The following values are all machine-learning estimates of the named functional's results, rather than calculations or measurements. Some random noise has been added.

At the estimated r2SCAN+rVV10 level, the relaxed work of separation (impurity left on the energetically preferred surface) for the Ru(0001)-on-β-silicon nitride-type Si3N4(10-10) interface carrying O at a coverage of 0.21 ML (remark: this method failed its lab check) is about 1.36 J/m2.
Estimated r2SCAN predicts the bulk-to-interface transfer energy (dopant energy at the best interface site minus that in the semiconductor) for the Ni interstitial in the interfacial region of HfN/Si(111) (remark: an idealized interface) to be about -0.9 eV.
Question: For one N atom in an interstitial position at the interface that Si(110) forms with Pb (remark: an idealized interface), what is the interfacial dopant segregation energy in estimated r2SCAN? Answer: -1.22 eV.
In the case of the O_i defect immediately neighbouring Bi substituting for Ce in CeO2, the binding energy (neutral pair relative to its separate neutral parts, positive if bound) from estimated HSE06 is about 1.9 eV.
Method: estimated r2SCAN; property: relaxed interfacial work of separation; structure: the Au(111)/Co2Si-type Ni2Si(210) interface with an amount of F equivalent to 0.44 ML (remark: not checked against measurements); value: 0.46 J/m².
For a system consisting of the Ga_Ge substitutional defect placed at the HfSi-on-Ge(110) interface (remark: an idealized interface), the estimated r2SCAN bulk-to-interface transfer energy (dopant energy at the best interface site minus that in the semiconductor) is -1.1 eV.
With exchange and correlation described by estimated r2SCAN, the interface segregation energy (referenced to the dopant inside the semiconductor, negative if the best interface site attracts it) for the Au/SiGe(001) heterointerface hosting substitutional In (remark: an idealized interface) is about -0.9 eV.
With the estimated HSE06 functional, the defect binding energy (pair and separate parts all uncharged, positive means bound) for the Fe_i defect and the Au-on-Cd substitution side by side in CdTe (F-43m) works out to about 2.0 eV.
The short answer is that the estimated HSE06 pair binding energy (neutral charge states, negative if unbound) for Au at an interstitial site paired with substitutional Sc on the W site at nearest-neighbour distance in WSe2 (P63/mmc) is 1.39 eV.
Going by estimated HSE06, the defect-pair binding energy (all species neutral, positive for attraction) for a single Mo interstitial in the first coordination shell of an interstitial vanadium atom in Ge (Fd-3m) should be 1.58 eV.
The estimated HSE06 functional places the pair dissociation energy (energy needed to split the neutral pair into isolated neutral defects) for Te substituting for O as a nearest neighbour of the Cr interstitial in CeO2 (Fm-3m) at -0.21 eV.
The value we adopt for the estimated r2SCAN+rVV10 work of separation (relaxed separated slabs minus the joined interface, per unit area, with the impurity on its preferred side) of NiAl(110) on Ta2C(01-11) (anti-CdI2 structure) with 1.4e15 F atoms per square centimetre where the two meet (remark: this method has passed no lab check, and failed one on pairs that react) is about 1.0 J/m2.
The estimated HSE06 stepwise interstitial binding energy for the vacancy-dopant cluster B4V in silicon with the B interstitial attached (remark: all defects neutral) is 4.0 eV.
With the estimated HSE06 functional, the pair stabilization energy (energy saved by combining two neutral defects into a neutral complex) for 4H-SiC containing Cl at an interstitial site and an extra F atom between lattice sites as nearest neighbours works out to 1.9 eV.
